Estimates from a network trained on simulations (not simulated directly).

ML-r2SCAN run on tetragonal manganese silicide (Mn₃Si₅) (P-4n2, No. 118), (110)-oriented surface finished: work function = 4.6 eV